compound	symmetry	functional	index of refraction n for 589 nm light
InCrMgF6 (indium chromium magnesium fluoride)	P312, trigonal	ML-r2SCAN+U shifted to the HSE06 gap	1.62
CeBr8 (cerium bromide)	C2/c, monoclinic	ML-r2SCAN+rVV10 shifted to the HSE06 gap	2.51
Sc2Sn4O9 (scandium tin oxide)	P-6m2, hexagonal	ML-r2SCAN+U shifted to the HSE06 gap	2.23
CsK6Ag2SbAs2	C2/c	ML-r2SCAN+rVV10 shifted to the HSE06 gap	3.27
NbOF3	P212121, orthorhombic	ML-r2SCAN+rVV10 shifted to the HSE06 gap	1.83
BaCdAsBr	R3m	ML-r2SCAN+rVV10 shifted to the HSE06 gap	3.00
ordered In0.8Al0.2P	I-4, tetragonal	ML-r2SCAN+rVV10 shifted to the HSE06 gap	3.37
ScIn3P20O56	Pnma, orthorhombic	ML-r2SCAN shifted to the HSE06 gap	1.58
Y3Sc3Zn6N10 (yttrium scandium zinc nitride)	Pnma, orthorhombic	ML-r2SCAN shifted to the HSE06 gap	2.87
Ga2PbI3Cl2	R3, rhombohedral	ML-r2SCAN shifted to the HSE06 gap+SOC	2.36
PbBi6PtBr12 (lead bismuth platinum bromide)	R-3, rhombohedral	ML-r2SCAN+rVV10 shifted to the HSE06 gap	2.97
Bi3YS6 (bismuth yttrium sulfide)	Pmc21, orthorhombic	ML-r2SCAN+rVV10 shifted to the HSE06 gap	3.68